Properties predicted by machine learning for possibly hypothetical materials.

ML-DFT (r2SCAN) run on amorphous Si73Sr14Mg13 oxide (remark: a learned potential made the glass) finished: estimated E_g including tail states = 4.41 eV
ML-r2SCAN+D3 run on amorphous Ge18Si10Sb8Te64 (remark: a learned potential made the glass) finished: form. energy = 0.04 eV per atom
ML-HSE06 + spin-orbit coupling run on In0.1875Ga0.8125As0.1875P0.8125/Al0.4375Ga0.5625As0.8125Sb0.1875 on Al0.25Ga0.75As(110) (remark: this method failed a lab check) finished: conduction band lineup (Al₀.₄₃₇₅Ga₀.₅₆₂₅As₀.₈₁₂₅Sb₀.₁₈₇₅ measured from In₀.₁₈₇₅Ga₀.₈₁₂₅As₀.₁₈₇₅P₀.₈₁₂₅) = 0.08 eV
ML-r2SCAN+rVV10 run on Mg4Sn2PoAs4Pb3Se2 (C2), (110) surface finished: valence band maximum below the vacuum level = 4.81 eV
ML-r2SCAN+rVV10 run on B-terminated MoB₂ (0001) (rhombohedral MoB₂ structure)–Ce (111) interface (remark: this method failed a lab check) finished: interface separation energy = 4.44 J/m^2
ML-DFT (r2SCAN) run on ZnHfTeO₆ (P3̄1c) finished: CBM effective mass = 0.41 m_0
ML-DFT (r2SCAN) run on NiRhTaO₆(110) surface (P4₂nm) finished: valence band maximum below the vacuum level = 6.52 eV
ML-r2SCAN+rVV10 run on amorphous Hf₀.₇₁Si₀.₂₉O₀.₈N₀.₈ (remark: a learned potential made the glass) finished: E-modulus = 158 GPa
ML-r2SCAN+rVV10 with HSE06 band edges run on 1L SnO contacted by TaN (110) (remark: this method failed a lab check) finished: n-type barrier height = 1.80 eV
ML-DFT (r2SCAN) run on crystalline NbZrC₂ on an a-Al₂O₃ substrate, with 2 interfacial O atoms per nm² (remark: a learned potential made the glass) finished: work of adhesion W_ad for rigid separation = 2.76 J/m^2
ML-r2SCAN with HSE06 band edges run on Ba₂Ge (Pnma), interstitial Ge (remark: further charges may be stable) finished: charge-state transition level (+/0) referenced to the VBM = 0.19 eV
ML-hybrid DFT (HSE06) run on Pd3Sc2O6 (Im-3m) finished: estimated bandgap = 2.29 eV
ML-r2SCAN+rVV10 run on SnBi₂Te₄ in bilayer form (remark: this method failed a lab check) finished: separation energy per unit area = 0.310 J/m^2
ML-r2SCAN+rVV10 with HSE06 band edges run on orthorhombic Na₂PtO₂ (001) on top of tetragonal Ga₂AsP (100) [zincblende (110)] finished: valence band lineup (Na₂PtO₂ measured from Ga₂AsP) = 0.40 eV
ML-DFT (r2SCAN) run on Ca₂NiNb₂Se₈(001) surface (P2/m) finished: valence band maximum below the vacuum level = 5.65 eV
ML-DFT (r2SCAN) run on V3CoNi19Rh10 (C2/m) finished: G = 107 GPa
ML-r2SCAN+rVV10 run on BaGa2Se2S2 (Cccm) (remark: without LO-TO splitting) finished: maximum zone-center phonon frequency (no LO-TO splitting) = 371 cm-1
ML-r2SCAN with hybrid band edges run on a-Ga₀.₆Ti₀.₄O₁.₇ deposited on Si (remark: a learned potential made the glass; this method failed a lab check) finished: conduction-band offset ΔE_c (Ga₀.₆Ti₀.₄O₁.₇ minus Si) = 0.37 eV
ML-DFT (r2SCAN) run on Pd₈In₂Ge (Immm) finished: G = 42.0 GPa
ML-DFT (r2SCAN) run on Ag (P63/mmc), dilute Ge solute finished: solution energy relative to the elemental solute = 0.40 eV
ML-r2SCAN with HSE06 band edges run on orthorhombic perovskite potassium calcium trifluoride, Se dopant on a F site (remark: further charges may be stable) finished: charge-state transition level (+/0) referenced to the VBM = 3.54 eV
ML-DFT (r2SCAN) run on amorphous 55.8SrO·23.1Al₂O₃·12.9B₂O₃·8.2TiO₂ (remark: a learned potential made the glass) finished: static relative permittivity ε_r = 9.7
ML-HSE06 + spin-orbit coupling run on GaAs/AlGaSb (Al fraction 0.9375) heterojunction, coherently strained to (001)-oriented GaAs (remark: this method failed a lab check) finished: conduction band lineup (Al₀.₉₃₇₅Ga₀.₀₆₂₅Sb measured from GaAs) = -0.01 eV
ML-DFT (r2SCAN) run on Sc₄MgIn₃(012) surface (Pmma) finished: γ_surf = 1.22 J/m^2
ML-DFT (r2SCAN) run on Ba₂AmTaO₆(0001) surface (R3̄) finished: γ_surf = 1.03 J/m^2
ML-HSE06 on a learned potential's paths run on CdCN2 (P21/c), Cd migration by the vacancy mechanism, charge: 2, path: the easiest finished: migration barrier = 0.91 eV
ML-r2SCAN+rVV10 run on Ca₂SBr₂ (Pnma) finished: bulk elastic modulus = 34.2 GPa
ML-hybrid DFT (HSE06) run on amorphous Si57Mg28Y15 oxide (remark: a learned potential made the glass) finished: estimated E_g including tail states = 5.64 eV
ML-hybrid DFT (HSE06) run on Be₂₇PoS₂₆ (P3m1) finished: estimated bandgap = 2.76 eV
an ML model of a dielectric-dependent hybrid + spin-orbit coupling run on AgNb0.5Sb0.5O3/BaSnO3 on SrZr0.75Sn0.25O3(001) (remark: this method failed a lab check) finished: conduction band lineup (BaSnO₃ measured from AgNb₀.₅Sb₀.₅O₃) = -0.59 eV
ML-HSE06 on a learned potential's paths run on CsKCuPO4 (P212121), O migration by the interstitial mechanism, charge: -2, path: the easiest finished: migration barrier = 0.59 eV
ML-r2SCAN+rVV10 with HSE06 band edges run on rhombohedral SnSb₂Te₄ (0001) on top of orthorhombic perovskite KNbO₃ (100) finished: valence band lineup (SnSb₂Te₄ measured from KNbO₃) = 1.66 eV